# A fitted model's guesses for known or invented materials (not first-principles results)

We ran ML-r2SCAN+U+rVV10 and HSE06 on MnFe2Co2Cu2NiO8 (P21/c) and found that its high-frequency relative permittivity is 5.75.
When the (001) surface of Rb3NaZrO4 (P21/c) is calculated with ML-r2SCAN, the surface energy is 0.39 J/m^2.
When CaO$_2$(001) (I4/mmm) contacted by HfC(100) (Fm$\bar{3}$m) is calculated with ML-r2SCAN+rVV10 with HSE06 band edges (remark: this method failed a lab check), the Schottky barrier Φ$_n$ is 3.35 eV.
When Al$_3$MnRh$_4$ (I4/mmm) is calculated with ML-r2SCAN, the bare plasma frequency ω$_{pl}$ is 4.07 eV.
We ran ML-r2SCAN on Al$_7$Rh$_{12}$SiTa$_4$ (C2/m) and found that its rigidity modulus is 100 GPa.
We ran ML-r2SCAN+rVV10 on Cr(110) on BaWO4(001) (scheelite structure) (remark: this method failed a lab check) and found that its work of interfacial separation per unit area is 1.29 J/m^2.
When a (041) slab of Ba$_2$InSe$_5$Tm (Cmc2$_1$) is calculated with ML-r2SCAN+rVV10, the surface energy is 0.67 J/m^2.
When amorphous Ge$_{26}$Si$_{32}$Te$_{42}$ (at.%) is calculated with an ML model of a learned potential, the density is 4.52 g/cm3.
We ran ML-r2SCAN+rVV10 with HSE06 band edges on the MgF$_2$(100)/Na(110) interface and found that its Schottky barrier Φ$_n$ is 1.20 eV.
We ran ML-r2SCAN on amorphous (BaO)$_{0.691}$(Ta$_2$O$_5$)$_{0.212}$(SiO$_2$)$_{0.097}$ (remark: a learned potential made the glass) and found that its static relative permittivity ε$_r$ is 13.8.
We ran ML-r2SCAN on a (10$\bar{1}$4) slab of sodium magnesium hydride (NaMgH$_3$) (R$\bar{3}$m) and found that its ionisation energy is 5.10 eV.
When amorphous (SiO$_2$)$_{0.807}$(Li$_2$O)$_{0.055}$(La$_2$O$_3$)$_{0.05}$(CaO)$_{0.088}$ is calculated with ML-r2SCAN (remark: a learned potential made the glass), the static relative permittivity ε$_r$ is 6.55.
We ran ML-r2SCAN on a learned potential's paths on Ge migration by the interstitial mechanism in LiGeBO3 (Cc) (charge: 1, path: the easiest) and found that its migration barrier is 0.45 eV.
When Si vacancy in Cr6Si3Hg3Te2Se6S4 (Fmm2) (in the growth that favours it most) is calculated with ML-r2SCAN with HSE06 band edges (remark: further charges may be stable), the defect formation energy E^f for a mid-gap Fermi level is 1.82 eV.
When AlAs$_{0.875}$P$_{0.125}$/In$_{0.5}$Al$_{0.5}$P on a (110) GaAs substrate is calculated with ML-HSE06 + spin-orbit coupling (remark: this method failed a lab check), the electron barrier from AlAs$_{0.875}$P$_{0.125}$ into In$_{0.5}$Al$_{0.5}$P is 0.04 eV.
We ran ML-HSE06 on titanium substituting for niobium in Ag$_7$NbS$_6$ (Pc) (remark: further charges may be stable) and found that its acceptor ionization energy (0/−) is 0.05 eV.